ML-r2SCAN+rVV10 gives η′-Cu6Sn5(001)/rhombohedral CdCN2(01-12) a dipole-induced potential shift at the interface of 0.32 eV.
ML-r2SCAN+rVV10 gives hexagonal ZnO(0001)B/cubic Si(100) a dipole-induced potential shift at the interface of -0.42 eV.
ML-r2SCAN+rVV10 predicts that rhombohedral KErS2(10-14)/tetragonal CdAs2(100) has a dipole-induced potential shift at the interface of -0.88 eV.
ML-r2SCAN+rVV10 gives tetragonal InGaP2(100) [zincblende (110)]/SiO2(110) [I-42d] a dipole-induced potential shift at the interface of -2.35 eV.